Output of a DFT surrogate for real and hypothetical materials (not first-principles results).

ML-r2SCAN with HSE06 band edges predicts that VN on c-BN(110) (remark: this method failed a lab check) has a Schottky barrier Φ_n of 3.28 eV.
ML-r2SCAN with HSE06 band edges gives HfPt3 on α-Ga2O3(11-20) (remark: this method failed a lab check) a Schottky barrier Φ_n of 0.90 eV.
ML-r2SCAN with HSE06 band edges predicts that CuGa2 on c-BN(001) (remark: this method failed a lab check) has a Schottky barrier Φ_n of 3.14 eV.
ML-r2SCAN with HSE06 band edges predicts that a TaPd3/SiGe(110) Schottky contact (remark: this method failed a lab check) has a Schottky barrier Φ_n of 0.70 eV.
ML-r2SCAN with HSE06 band edges gives Mo3P on c-BN(110) (remark: this method failed a lab check) a Schottky barrier Φ_n of 3.04 eV.
ML-r2SCAN with HSE06 band edges gives CrB2 on InAs(001) (remark: this method failed a lab check) a Schottky barrier Φ_n of -0.43 eV.
ML-r2SCAN with HSE06 band edges predicts that a NiSb/diamond(110) Schottky contact (remark: this method failed a lab check) has a Schottky barrier Φ_n of 4.18 eV.
ML-r2SCAN with HSE06 band edges predicts that a TiSb/GaSb(001) Schottky contact (remark: this method failed a lab check) has a Schottky barrier Φ_n of 0.38 eV.
ML-r2SCAN with HSE06 band edges gives a Rh/SiGe(001) Schottky contact (remark: this method failed a lab check) a Schottky barrier Φ_n of 0.77 eV.
ML-r2SCAN with HSE06 band edges gives a Sc3FeC4/BP(001) Schottky contact (remark: this method failed a lab check) a Schottky barrier Φ_n of 0.83 eV.
ML-r2SCAN with HSE06 band edges gives WB on α-Ga2O3(0001) (remark: this method failed a lab check) a Schottky barrier Φ_n of 0.71 eV.
ML-r2SCAN with HSE06 band edges predicts that a Ti5Sn3/AlGaN2(10-10) Schottky contact (remark: this method failed a lab check) has a Schottky barrier Φ_n of 1.38 eV.
ML-r2SCAN with HSE06 band edges predicts that a Hf2Pd/GaSb(001) Schottky contact (remark: this method failed a lab check) has a Schottky barrier Φ_n of 0.32 eV.
ML-r2SCAN with HSE06 band edges predicts that a CaPb3/SiGe(110) Schottky contact (remark: this method failed a lab check) has a Schottky barrier Φ_n of 0.79 eV.
ML-r2SCAN with HSE06 band edges gives a ScIr/GaN(000-1) Schottky contact (remark: this method failed a lab check) a Schottky barrier Φ_n of 0.90 eV.
ML-r2SCAN with HSE06 band edges predicts that a Ti2Cu3/4H-SiC(000-1) Schottky contact (remark: this method failed a lab check) has a Schottky barrier Φ_n of 1.17 eV.